# Output of a DFT surrogate (not simulated directly)

Task: estimate the ML-r2SCAN+rVV10 with HSE06 band edges result for LiF(110) with a Ta(110) overlayer.
Answer: electron barrier 4.87 eV